1. GeS(100) covered by ScAl₃C₃(0001), lattice match 2: ML-r2SCAN+rVV10 (remark: this method failed a lab check) W_sep 1.3 J/m²
2. P-6m2 InSe(0001) on R-3m RbTmS2(0001): ML-r2SCAN+rVV10 (remark: this method failed a lab check) W_sep 0.2 J/m²
3. rhombohedral Al₂O₃(011̄2) covered by PtCoO₂(0001): ML-r2SCAN+rVV10 (remark: this method failed a lab check) W_sep 2.8 J/m²
4. Ir(110) covered by V₂AlC(0001): ML-r2SCAN+rVV10 (remark: this method failed a lab check) W_sep 6.4 J/m²
5. NdAlO₃(112̄0) covered by TiN(100): ML-r2SCAN+rVV10 (remark: this method failed a lab check) W_sep 1.3 J/m²
6. tetragonal BaTiO₃(100) covered by trigonal Si₃N₄(101̄0): ML-r2SCAN+rVV10 (remark: this method failed a lab check) W_sep 2.4 J/m²
7. Ba₃In₂O₆(001) covered by Pd(110): ML-r2SCAN+rVV10 (remark: this method failed a lab check) W_sep 1.4 J/m²
8. Cu₃TaSe₄(110) covered by Ba₅Ta₄O₁₅(0001): ML-r2SCAN+rVV10 (remark: this method failed a lab check) W_sep 0.7 J/m²
9. MgF₂(100) covered by GdVO₄(100), lattice match 3: ML-r2SCAN+rVV10 (remark: this method failed a lab check) W_sep 1.2 J/m²
10. LaTe(100) covered by SiC(110) [F4̄3m]: ML-r2SCAN+rVV10 (remark: this method failed a lab check) W_sep 1.9 J/m²
11. Fddd TiGe2(111) on P63/mmc Ti2AlC(0001): ML-r2SCAN+rVV10 (remark: this method failed a lab check) W_sep 3.8 J/m²
12. P4/nmm BiOCl(001) on P63mc InN(11-20): ML-r2SCAN+rVV10 (remark: this method failed a lab check) W_sep 0.5 J/m²